compound, space group, theory, interband ε_2 averaged over 800–2500 nm
EuRu₄B₄, "I4₁/acd, tetragonal", ML-r2SCAN, 34.6
YMnAlSi₂, "P3̄m1, trigonal", ML-r2SCAN, 26.9
AlRuB₄, "Cmmm, orthorhombic", ML-r2SCAN, 10.9
BaGa₃SiSn₄Pd, "R3̄m, rhombohedral", ML-r2SCAN, 42.0
Na₂Pd₃Sb, "Fmmm, orthorhombic", ML-r2SCAN, 27.2
TiCoPdGa, "I4̄m2, tetragonal", ML-r2SCAN, 29.2
Th₅Ga₂Bi₈Te₅, "P4/mmm, tetragonal", ML-r2SCAN+rVV10, 18.1
Ta₈Ru, "I4/mmm, tetragonal", ML-r2SCAN, 40.7